Rough figures, taken from calculations and perturbed at random

According to approximate HSE06, H at an interstitial site as a nearest neighbour of a vacancy on the Al sublattice in θ-Al2O3 has a binding energy of the complex formed via v_Al(-2) + H_i(+1) → v_Al–H_i(-1) of 2.15 eV.

At the approximate HSE06 level, N at an O site next to a Sn atom occupying a Hf site in monoclinic HfO2 shows a binding energy with pair and constituents neutral of 0.33 eV.